Approximate values from a learned model for known or invented materials (not first-principles results)

When the (107) tetragonal Pd<sub>2</sub>Ge surface (space group I4/mmm, tetragonal) is calculated with ML-RPBE, the workfunction is 4.55 eV.
When monoclinic InP<sub>6</sub>N<sub>11</sub> (space group C2/m, monoclinic) is calculated with ML-r²SCAN+rVV10, the hole effective mass m<sub>h</sub>* is 2.08 m0.